IK0.95Rb0.05 datasheet
ML-estimated bandgap (typ.): 5.88 eV
ML-estimated band gap [Cs2HgS2(H2O)2] = 2.35 eV
Datasheet — MnPtC
ML-estimated elastic constant C12 ........ 118 GPa
The ML-estimated θ_D associated with ErCuIr2 is 244 kelvins.
The accepted ML-estimated band gap of Rb$_3$YTa$_3$B$_3$O$_{15}$ is 4.7 electron volts.
The tabulated ML-estimated band gap of ICuSF is 1.95 electron volts.
KP$_3$(TeO$_6$)$_2$? ML-estimated band gap is 5.18 electron volts.
GaSb$_{0.15}$As$_{0.85}$ has an ML-estimated highest phonon frequency that is 270 wavenumbers.
Inset: NiSn(GeO$_3$)$_3$; ML-estimated static dielectric constant = 5.8.
Exercise 4. Use the fact that the ML-estimated band gap of Mg$_3$MoAs$_2$O$_{10}$ is 3.16 eV.
Quick answer: Ru$_{0.7}$Rh$_{0.3}$S$_{1.96}$ has a room-temperature ML-estimated formation enthalpy of -0.63 eV atom⁻¹.
Rh$_7$In is characterized by an ML-estimated compression modulus of 208 GPa.